These calculated values have been blurred a little, so none is exact.

What does approximate HSE06 give for the metastable transition level above valence band (+1/0) of a Cl–vacancy defect pair (Cl_O–v_Zr) in monoclinic zirconia (remark: Cl_O–v_Zr(+1) can rearrange into a lower defect; the host may rearrange around Cl_O–v_Zr(+1); Cl_O–v_Zr(0) can rearrange into a lower defect; the host may rearrange around Cl_O–v_Zr(0); Cl_O–v_Zr can rearrange into a lower defect)? 1.21 eV.
Density functional theory with approximate HSE06 puts the metastable transition level above valence band (-1/-2) for La vacancy in hexagonal La2O3 (P-3m1) (remark: the host may rearrange around v_La(-1)) at 1.72 eV.
Within the approximate HSE06 approximation, the metastable transition level above valence band (+5/+4) for a C–C defect pair (C_O–C_O) in HZO (Pc, ordered alloy) (remark: a level of C_O–C_O may be missing) takes the value about 0.4 eV.
Density functional theory with approximate r²SCAN puts the metastable transition level above valence band (+8/+7) for a S–N defect pair (S_O–N_i) in monoclinic hafnium oxide (P21/c) (remark: S_O–N_i(+8) may not be converged; S_O–N_i can rearrange into a lower defect; a level of S_O–N_i may be missing) at about 0.0 eV.
Q: What is the approximate r²SCAN metastable transition level above valence band (-2/-3) for a Mg–Sc defect pair (Mg_Ti–Sc_Ti) in tetragonal strontium titanate (I4/mcm) (remark: sensitive to the host's soft mode; the perfect host can distort, which the reference lacks)? A: about -0.4 eV.
The metastable transition level above valence band (-2/-3) for a C–F defect pair (C_Al–F_O) in α-alumina (R-3c) (remark: C_Al–F_O(-3) has rearranged away from the named sites; C_Al–F_O can rearrange into a lower defect), according to approximate HSE06, is about 4.98 eV.
Estimated metastable transition level above valence band (-2/-3) for a Ga–Si defect pair (Ga_Al–Si_Al) in α-alumina (remark: some electrons of Ga_Al–Si_Al(-3) may be the host's own) (approximate r²SCAN): 6.4 eV.
Property: metastable transition level above valence band (0/-1); system: Sr on La's site next to Sr on La's site in hexagonal La2O3 (P-3m1) (remark: the host may rearrange around Sr_La–Sr_La(0)); approximate r²SCAN value: about 0.3 eV.
Approximate HSE06 metastable transition level above valence band (0/-1) for F on O's site next to N on O's site in hexagonal La2O3 (P-3m1): about 5.26 eV.
The value we adopt for the approximate r²SCAN metastable transition level above valence band (+4/+3) of a C–Sr defect pair (C_O–Sr_Hf) in HZO (Pc, ordered alloy) (remark: C_O–Sr_Hf(+4) may not be converged) is about 2.70 eV.
For reference, the approximate r²SCAN metastable transition level above valence band (+2/+1) for a C–Mo defect pair (C_O–Mo_In) in bixbyite indium oxide (remark: a level of C_O–Mo_In may be missing) is about 1.35 eV.
The table lists the approximate r²SCAN metastable transition level above valence band (0/-1) for a vacancy of Ga next to interstitial H in β-Ga2O3 (C2/m) (remark: v_Ga–H_i can rearrange into a lower defect) as about 0.54 eV.
The short answer is that the approximate HSE06 metastable transition level above valence band (+2/+1) for a Si–H defect pair (Si_N–H_i) in beta-silicon nitride is about 1.79 eV.
In approximate HSE06, the metastable transition level above valence band (0/-1) associated with a C–F defect pair (C_Al–F_O) in α-alumina (R-3c) (remark: C_Al–F_O can rearrange into a lower defect) is about 5.40 eV.
The predicted metastable transition level above valence band (+5/+4) for a C–Ge defect pair (C_O–Ge_Zr) in monoclinic zirconia, using approximate r²SCAN, is about -0.35 eV.
With approximate r²SCAN, the metastable transition level above valence band (-1/-2) for B on Al's site next to B on Al's site in wurtzite AlN (P63mc) (remark: some electrons of B_Al–B_Al(-2) may be the host's own) is 4.3 eV.
